# Values estimated by a neural network for materials that may not exist (not simulated directly)

With ML-r2SCAN, we obtain for AlCrSe$_3$ (space group No. 62) a mean phonon frequency of 198 cm-1.